{"compound": "WO(P2O7)", "space_group": "C2/m", "system": "interstitial hydrogen atom", "method": "ML-HSE06", "remark": "further charges may be stable", "trap level Et − Ev (+/0) [eV]": 2.64}
{"compound": "Au3Ge2Si3P6", "space_group": "I-43m", "method": "ML-r²SCAN", "me* [m_e]": 0.268}
{"compound": "Al5Pa3O12", "space_group": "P-3c1", "method": "ML-r2SCAN+rVV10", "modulus of elasticity in shear [GPa]": 104}
{"compound": "YB6(110) (Pm-3m)/CuGaSe2(101) (I-42d)", "method": "ML-r2SCAN+rVV10", "remark": "this method failed a lab check", "work of separation (WoS) [J/m²]": 1.30}
{"compound": "K3Ta2TcTe2O11F3", "space_group": "Cmmm", "method": "ML-r²SCAN", "hole effective mass mh* [m_e]": 14.6}
{"compound": "GaCu2Zn2", "space_group": "C2/m", "system": "(11-2) surface", "method": "an ML model of the study of adsorption in HSE06+D4 (starting from r2SCAN's structures)", "ΔE_ads(CO) at the HSE06-D4 level [eV]": -0.65}
{"compound": "Na5TlCo2Tc2V6O24", "space_group": "C2", "method": "ML-r²SCAN", "modulus of elasticity in shear [GPa]": 29.8}
{"compound": "rhodium", "space_group": "Fm-3m", "system": "dilute Sn impurity", "method": "ML-r²SCAN", "heat of solution with respect to the pure elemental solute [eV]": -0.70}
{"compound": "ZnC2O4·4H2O", "space_group": "P3_121", "method": "ML-r2SCAN, quasi-harmonic to first order", "mean linear thermal expansion coefficient at room temperature from r2SCAN [ppm/K]": 18.5}
{"compound": "amorphous Sb20Ca41Se39", "method": "ML-r2SCAN with HSE06's shift", "remark": "a learned potential made the glass; this method failed a lab check", "estimated optical gap E_opt from Tauc extrapolation [eV]": 1.73}
{"compound": "niobium pentoxide", "space_group": "Fm-3m", "system": "(210) surface", "method": "ML-r²SCAN", "ionization energy [eV]": 7.20}
{"compound": "Rb3Al5Tl2Mo5O25", "space_group": "P2_1/m", "system": "(100) surface", "method": "ML-r²SCAN", "γ_surf [J/m²]": 0.28}
{"compound": "Ga6As", "space_group": "R-3m", "system": "pair of Ga_As and As_Ga antisite defects, charge: 0", "method": "ML-r²SCAN", "E_f (close antisite pair) [eV]": 0.52}
{"compound": "InGaAs2(100) (P-4m2) [zincblende (110)]/Ba4Sb2O(001) (I4/mmm)", "method": "ML-r2SCAN+rVV10", "remark": "this method failed a lab check", "work of separation (WoS) [J/m²]": 0.56}
{"compound": "Rb2InGaF6", "space_group": "R-3", "system": "Y on Rb's site, in the growth that favours it most", "method": "ML-r2SCAN with HSE06 band edges", "remark": "further charges may be stable", "defect formation enthalpy with the Fermi energy at midgap [eV]": 2.82}
{"compound": "Ti2As3", "space_group": "Cmcm", "method": "ML-r²SCAN", "modulus of elasticity in shear [GPa]": 67}
{"compound": "K2Mg5Mn2Al3F24", "space_group": "P2/c", "method": "ML-r2SCAN+U", "remark": "without LO-TO splitting", "top zone-centre optical mode [cm⁻¹]": 681}
{"compound": "In3Sn3SbRh15S10", "space_group": "I4/mmm", "method": "ML-r2SCAN+rVV10", "modulus of elasticity in shear [GPa]": 57}
{"compound": "V4Zn2GaPS8O", "space_group": "Cmc2_1", "method": "ML-r²SCAN", "high-frequency dielectric constant ε∞ (r2SCAN)": 9.4}
{"compound": "CdPO3", "space_group": "C2/m", "method": "ML-HSE06", "electronic part of the relative permittivity (εel)": 3.12}
{"compound": "ordered In0.5Ga0.5Sb", "space_group": "P-4m2", "system": "neutral vacancy on the indium sublattice, In-rich", "method": "ML-r2SCAN+rVV10", "E_form [eV]": 2.25}
{"compound": "a-SiCOH (atomic ratio Si:C:O:H = 17:64:10:9, ρ = 2.370 g/cm³)", "method": "ML-r2SCAN+rVV10", "remark": "a learned potential made the glass", "formation energy [eV/atom]": -0.03}
{"compound": "a-HfAsTeSe (atomic ratio Hf:As:Te:Se = 17:27:38:18)", "method": "ML-r2SCAN+rVV10", "remark": "a learned potential made the glass", "formation energy [eV/atom]": -0.34}
{"compound": "Sc3Fe5O12", "space_group": "Ia-3d", "method": "ML-r2SCAN+U", "hole effective mass mh* [m_e]": 2.38}